Approximate values from a learned model for possibly hypothetical materials

SrLaYAl2 (P4mm, No. 99) by ML-r2SCAN → interband ε2 (1.25 eV) 30.0
MgTa5As4PPt2 (R-3m) by ML-r2SCAN → interband ε2 (1.25 eV) 25.7